| Compound | Space group | Method | Bulk modulus K [GPa] |
|---|---|---|---|
| Ac2NiMnO6 | R-3 | ML-r2SCAN+U | 170 |